Estimated by a model fitted to DFT

formula	method	remark	work of interfacial separation [J/m2]
R3m MoS2(0001) on P63/mmc K3Bi(10-10)	ML-r²SCAN+rVV10	-	0.34
cubic LaRh2(111)/cubic Ca(100)	ML-r²SCAN+rVV10	-	1.97
orthorhombic Co2Si(100)/orthorhombic NbB(010)	ML-r²SCAN+rVV10	-	6.05
hexagonal TaSi2(10-10)/cubic ZnS(110)	ML-r²SCAN+rVV10	this method failed a lab check: work of separation	1.56
rhombohedral LiPb(11-20)/tetragonal HfO2(001)	ML-r²SCAN+rVV10	this method failed a lab check: work of separation	0.94
P-3m1 AgScSe2(10-14) on Fd-3m Si(100)	ML-r²SCAN+rVV10	-	1.76
cubic SrZrO3(110)/cubic SrS(100)	ML-r²SCAN+rVV10	-	0.68
I-4 Zr3Te(100) on F-43m CdS(100)	ML-r²SCAN+rVV10	this method failed a lab check: work of separation	2.64